Estimates for ideal, clean interfaces

We ran ML-r²SCAN+rVV10 on orthorhombic Pd3S(001) grown on fcc Pb(100) and found that its interfacial work of separation is 2.3 J/m^2.
We ran ML-r²SCAN+rVV10 on hcp Os(10-10) grown on hcp Er(10-11) and found that its interfacial work of separation is 4.5 J/m^2.
When WC-type ZrTe(10-10) grown on tetragonal Y2BiO2(101) is calculated with ML-r²SCAN+rVV10, the interfacial work of separation is 0.8 J/m^2.
We ran ML-r²SCAN+rVV10 on tetragonal NbAs(101) grown on orthorhombic NiSi(001) and found that its interfacial work of separation is 3 J/m^2.
When hexagonal Pt2Si3(0001) grown on rock-salt ErAs(100) is calculated with ML-r²SCAN+rVV10, the interfacial work of separation is 1.7 J/m^2.
When hexagonal VB2(10-12) grown on zinc-blende ZnTe(110) is calculated with ML-r²SCAN+rVV10 (remark: this method failed a lab check: work of separation), the interfacial work of separation is 1.8 J/m^2.
We ran ML-r²SCAN+rVV10 on Pm-3n Mo3Si(110) on Cmcm TiSi2(021) and found that its interfacial work of separation is 4.6 J/m^2.
We ran ML-r²SCAN+rVV10 on Fm-3m Rh2P(100) on R-3m Ba2NF(10-14) (remark: this method failed a lab check: work of separation) and found that its interfacial work of separation is 2.5 J/m^2.
When I4/mmm TiAl3(101) on P63/mmc BaAgP(0001) is calculated with ML-r²SCAN+rVV10 (remark: this method failed a lab check: work of separation), the interfacial work of separation is 0.9 J/m^2.
When Pnma Pd3B(010) on P63/mmc Ru2B3(10-12) is calculated with ML-r²SCAN+rVV10, the interfacial work of separation is 3.4 J/m^2.
We ran ML-r²SCAN+rVV10 on Fm-3m Ag(111) on Cmcm CaAg(111) and found that its interfacial work of separation is 1.8 J/m^2.
When cubic LaH2(111) grown on fluorite ThO2(111) is calculated with ML-r²SCAN+rVV10 (remark: this method failed a lab check: work of separation), the interfacial work of separation is 1.6 J/m^2.